Estimated by a model fitted to DFT

ML-predicted r2SCAN+rVV10 predicts that the rutile-type SiO2(110)–Zr(0001) interface (remark: this method failed a lab check: a work of adhesion's change between two substrates) has a work of separation of 2.32 J/m².

ML-predicted r2SCAN+rVV10 gives the P-6m2 NbN(10-11)/I4/mcm CuAl2(101) interface a work of separation of 3.03 J/m².